| Formula | Functional | Remark | φ_Bn [eV] |
|---|---|---|---|
| Pm-3m Fe4N(100) on P-6m2 GaSe(0001) | ML-r²SCAN+rVV10 with HSE06 band edges | this method failed a lab check | 0.68 |